Machine-learning estimates, not calculations

Pm-3m Sr3SnO(100) on top of P42/n Zr3Ge(100) by ML-r2SCAN+rVV10 → interface separation energy 1.8 J m⁻²
Al3Sc(111) bonded to rhenium trioxide-structured ReO3(110) by ML-r2SCAN+rVV10 (remark: this method has passed no lab check, and failed one on pairs that react) → work of interfacial separation per unit area 2 J m⁻²